Machine-learning estimates, not calculations

At the ML-hybrid DFT (HSE06) level, a substitutional tantalum impurity at the calcium site adjacent to vanadium at an interstitial site in cubic CaF2 shows a pairing energy (neutral defects, > 0 is attractive) of 1.57 eV. According to ML-estimated hybrid DFT (HSE06), a substitutional bromine impurity at the nitrogen site adjacent to a substitutional carbon impurity at the nitrogen site (Br_N–C_N) in β-Si3N4 has a pairing energy (neutral defects, > 0 is attractive) of 1.97 eV. At the ML-predicted hybrid DFT (HSE06) level, Si on Ga's site next to interstitial Be in beta-Ga2O3 (C2/m) shows a pairing energy (neutral defects, > 0 is attractive) of 0.06 eV. According to surrogate hybrid DFT (HSE06), a substitutional aluminum impurity at the silicon site adjacent to a substitutional tin impurity at the silicon site (Al_Si–Sn_Si) in Si2N2O (Cmc21) has a pairing energy (neutral defects, > 0 is attractive) of 0.16 eV. According to ML-estimated hybrid DFT (HSE06), a substitutional chlorine impurity at the sulfur site adjacent to copper at an interstitial site (Cl_S–Cu_i) in 2H-WS2 (P63/mmc) has a pairing energy ((Cl_S-Cu_i)[2+] formed from Cl_S[+] + Cu_i[+], > 0 is attractive) of -0.42 eV. According to estimated hybrid DFT (HSE06), a substitutional chlorine impurity at the nitrogen site adjacent to a substitutional hafnium impurity at the boron site (Cl_N–Hf_B) in h-BN has a pairing energy (p-type limit, EF = Ev, > 0 is attractive) of -0.98 eV. According to estimated hybrid DFT (HSE06), a substitutional lithium impurity at the zirconium site adjacent to a substitutional titanium impurity at the hafnium site (Li_Zr–Ti_Hf) in ZrHfO4 (Pc) (an ordered alloy) has a pairing energy ((Li_Zr-Ti_Hf)[2+] formed from Li_Zr[+] + Ti_Hf[+], > 0 is attractive) of 0.35 eV. According to ML-estimated hybrid DFT (HSE06), Cl on Se's site next to Ge on W's site in 2H-WSe2 (P63/mmc) has a pairing energy (n-type limit, EF = Ec, > 0 is attractive) of 1.1 eV. According to ML-predicted hybrid DFT (HSE06), Al on Si's site next to interstitial vanadium (V, which isn't a vacancy) in diamond cubic Si (Fd-3m) has a pairing energy ((Al_Si-vanadium_i)[+] formed from Al_Si[-] + vanadium_i[2+], > 0 is attractive) of 1.17 eV. At the estimated hybrid DFT (HSE06) level, a substitutional yttrium impurity at the lanthanum site adjacent to a substitutional zinc impurity at the lanthanum site (Y_La–Zn_La) in A-type La2O3 shows a pairing energy (neutral defects, > 0 is attractive) of 0.15 eV. At the ML-estimated hybrid DFT (HSE06) level, a substitutional beryllium impurity at the hafnium site adjacent to fluorine at an interstitial site (Be_Hf–F_i) in m-HfO2 shows a pairing energy ((Be_Hf-F_i)[3-] formed from Be_Hf[2-] + F_i[-], > 0 is attractive) of 0.06 eV. At the surrogate hybrid DFT (HSE06) level, a substitutional tantalum impurity at the gallium site adjacent to hydrogen at an interstitial site (Ta_Ga–H_i) in ZnGaInO4 (P2/m) (an ordered alloy) shows a pairing energy (neutral defects, > 0 is attractive) of -0.37 eV.